ML estimates (not simulated directly)

Crystal, Space group, Case, Functional, Remark, Result
TiPt8/cadmium telluride (001), -, -, ML-r2SCAN, -, specific interfacial energy 0.69 J m⁻²
Nb4Te3, Cmcm, (001) slab, an ML model of the study of adsorption in HSE06 (starting from r²SCAN's structures), -, E_ads(H) from HSE06 -0.32 eV
LuNbO4, I41/a, S on O's site, ML-HSE06, further charges may be stable, E(1+/0) - E_VBM 1.69 eV
HfRh3/β-Ga2O3 (-201), -, -, ML-r2SCAN, -, specific interfacial energy 0.28 J m⁻²
BrCsO3, R3m, -, ML-HSE06, -, high-frequency dielectric constant ε∞ 2.66
titanium aluminide (101) coating on spinel-structured zinc gallate (001), -, -, ML-r²SCAN+rVV10 with HSE06 band edges, -, Ec − EF at the interface 0.27 eV
Na4OI2 (001) with a niobium triselenide (001) overlayer, -, -, ML-r²SCAN+rVV10 with HSE06 band edges, this method failed a lab check, Ec − EF at the interface 2.88 eV
ordered Cs2Te0.5S0.5, I-4m2, -, ML-HSE06, -, high-frequency dielectric constant ε∞ 3.47
Cs3F5Mg, I4/mcm, -, ML-r2SCAN, -, static relative permittivity 8.1
CuAu (101) coating on fluorite-structured ceria (111), -, -, ML-r²SCAN+rVV10 with HSE06 band edges, -, Ec − EF at the interface 0.86 eV
ordered Hf0.75Ti0.25O2, R3, -, ML-r2SCAN, -, ΔHf -3.66 eV/atom
Hf8CN7, Fm-3m, "C and N on each other's sites, charge: 0", ML-r2SCAN, -, E_f (close antisite pair) -0.10 eV
LaNbO6Ti, Pna21, -, ML-r2SCAN, -, effective mass (holes) 4.3 mₑ
Te0.4S0.34Ge0.26 glass, -, -, ML-r²SCAN with HSE06's shift, a learned potential made the glass; this method failed a lab check, estimated optical band gap (Tauc) 0.90 eV
NbPRb2S6, P4mm, -, ML-r²SCAN+rVV10, -, estimated bandgap 1.41 eV
CaB2FeGe2O9, P21/c, -, ML-HSE06, -, static relative permittivity 8.6